Provenance: each value below was estimated by a machine-learned model emulating the named method, and none was calculated or measured. Some random noise has been added.

Estimated interfacial segregation energy for Ga at a site normally held by Ge located at the Ge(111)/Sc boundary (remark: an idealized interface) (ML-r²SCAN): -0.8 eV.
According to ML-r²SCAN, the dopant segregation energy (positive if the dopant prefers the semiconductor interior to every interface site) for vanadium at an interstitial site at the interface of SiGe(001) with an overlayer of Tm (remark: an idealized interface) equals -1.8 eV.
The total complex binding energy (summed formation energies of the neutral constituents minus that of the neutral cluster) obtained with ML-HSE06 for the vacancy-dopant cluster In3PV in diamond cubic silicon is 6.5 eV.
Note that the ML-r2SCAN+rVV10 relaxed separation work (lower of the values for leaving the impurity on the film or on the substrate) for Ga(010) deposited over 1.36 ML of F on rutile-structured MgF$_2$(100) (remark: this method failed a lab check: a work of adhesion's change between two substrates) is 0.59 J/m2.
For the binding energy E$_{b}$ (neutral pair from neutral constituents, positive means attraction) for interstitial Mn neighboring a B substitutional on N in sinoite (Si$_{2}$N$_{2}$O), the ML-HSE06 value is 5.3 eV.
The interstitial-to-cluster binding energy for a vacant site bordered by two Bi in substitutional positions in diamond cubic Si (Fd-3m, #227) with the Zr interstitial attached (remark: all defects neutral), according to ML-HSE06, is about 2.05 eV.
If ML-HSE06 is used for a Co interstitial defect next to an Al interstitial defect in diamond cubic silicon, the resulting binding energy Eb (energy cost of separating the pair) for neutral defects is about 1.58 eV.
If you need the separation energy per unit area (after relaxation, impurity kept on the side that minimizes the energy) for rhenium trioxide-structured ReO$_3$(110) covered first with 1.3e15 atoms/cm² of B and then with Pt(111) (remark: not checked against measurements), ML-r²SCAN gives 1.3 J/m2.
For the As_Se-C_i associate in 2H-WSe2 (P63/mmc, no. 194), the E_bind (neutral defects, energy cost of separating the pair) at the ML-HSE06 level of theory is about 1.3 eV.
Property: relaxed work of separation; system: the K(110)-on-Ti-terminated 211 MAX-structured Ti$_2$AlN(0001) interface carrying 2.50 ML of Mn (remark: not checked against measurements); ML-r²SCAN value: about 1.0 J/m2.
ML-r²SCAN | the Bi(0001)/rhombohedral oxyfluoride-structured YOF(0001) interface with 9.8 B atoms per square nanometre (remark: not checked against measurements) | relaxed work of separation (impurity left on the energetically preferred surface) | 0.03 J/m2
What does ML-HSE06 give for the binding energy (positive if they attract) (between neutral defects) of a Pt interstitial paired with Bi on the Ga site in cubic GaAs? 1.1 eV.
The ML-HSE06 prediction for the binding energy (positive if they attract) (between neutral defects) of a pair made of a Mo-on-Si substitution and a H-on-C substitution in 3C-silicon carbide (F-43m) is 1.8 eV.
The ML-HSE06 result for the interstitial-to-cluster binding energy of the Cu interstitial bound to the dopant-decorated vacancy B2V in diamond-cubic Ge (remark: all defects neutral) is 3.16 eV.
System: the Zn self-interstitial paired with Sr at the Zn position in B4 zinc(II) oxide; functional: ML-HSE06; pair binding energy (neutral pair from neutral constituents, positive if bound): 0.4 eV.
Method: ML-r2SCAN+rVV10; property: work of adhesion (energy per area to part the interface into relaxed surfaces, leaving the impurity where the energy is lower); structure: a layer of AgMg(110) on a substrate of aluminium diboride-structured ScB$_2$(10-11) with 0.42 ML of S sandwiched between them (remark: this method has passed no lab check, and failed one on pairs that react); value: 1.1 J/m2.
